These calculated values have been blurred a little, so none is exact.

With exchange and correlation described by approximate DFT (r2SCAN), the strongest segregation energy for Sr in Ir at 750 K is -2.6 eV.
For a substitutional Pb impurity (Ge or Si site) at the Ge-on-Si(110) interface (1.59×10¹⁴ per cm²), we find the approximate DFT (r2SCAN) energy of segregation from the germanium interior to the interface to be 0.0 eV.
As for diffusion of the Zn<sub>Ga</sub>-V<sub>Ga</sub> complex in β-gallium(III) oxide (C2/m, No. 12, q=-4) (remark: The guest and the vacancy have formal charges of one sign, so they may repel, and be kept together only by the definition), the migration barrier height along [0 0 1] with approximate hybrid DFT (HSE06) comes out at about 2.0 eV.
Modelling a substitutional Be impurity (Ge or Si site) at the Ge-on-Si(110) interface (1.59×10¹⁴ per cm²) with approximate DFT (r2SCAN), one finds that the energy of segregation from the germanium interior to the interface is about 0.1 eV.
Checked the approximate HSE06 with spin–orbit coupling ΔSBH for electrons for In_Si at the a-Ti<sub>0.50</sub>Si<sub>0.50</sub>/Si contact (sample 11, plane 1, site 1, neighbours: 3 Ti, 3 Si) and got 0.02 eV.
As for Co with Te in solid solution (800 K), the strongest segregation energy with approximate DFT (r2SCAN) comes out at -1.00 eV.
For the BiScO<sub>3</sub>/PbTiO<sub>3</sub> heterojunction, pseudomorphic on PbTiO<sub>3</sub>(001), approximate dielectric-dependent hybrid with spin–orbit coupling gives the ΔE<sub>v</sub> (BiScO<sub>3</sub> relative to PbTiO<sub>3</sub>) as 0.01 eV.
We report the approximate hybrid DFT (HSE06) highest saddle-point energy for solute jumps for diffusion of the Cl<sub>O</sub>-V<sub>O</sub> complex in bixbyite yttria (Ia-3, No. 206, q=+3) as 1.4 eV.
Note that the approximate DFT (r2SCAN) upper bound on the migration barrier in the (2 0 -1) plane for diffusion of interstitial He in θ-aluminum oxide (C2/m, No. 12, q=0) is about 1.77 eV.
Result for diffusion of interstitial Cu in tetragonal stannous oxide (P4/nmm, No. 129, q=+1), approximate DFT (r2SCAN) level, upper bound on the 3D migration barrier: 1.5 eV.
